ScIrS₃ (R-3) by ML-r2SCAN+rVV10 (remark: without LO-TO splitting) => highest zone-center phonon 396 cm-1
Be5Te4S (Imm2) by ML-r2SCAN+rVV10 (remark: without LO-TO splitting) => highest zone-center phonon 592 cm-1
Ag₂HgGeTe₂S₂ (Fmm2) by ML-DFT-r2SCAN (remark: without LO-TO splitting) => highest zone-center phonon 332 cm-1
YAg5 (P6/mmm) by ML-DFT-r2SCAN (remark: without LO-TO splitting) => highest zone-center phonon 199 cm-1
BaB2S4 (P21/c) by ML-DFT-r2SCAN (remark: without LO-TO splitting) => highest zone-center phonon 773 cm-1
InAlSeS₂ (Cmc2₁) by ML-r2SCAN+rVV10 (remark: without LO-TO splitting) => highest zone-center phonon 475 cm-1
SnCoCr₄O₈ (I-4m2) by ML-r2SCAN+U (remark: without LO-TO splitting) => highest zone-center phonon 677 cm-1
ZnBeSe₂ (R3m) by ML-HSE06+D3 (remark: without LO-TO splitting) => highest zone-center phonon 528 cm-1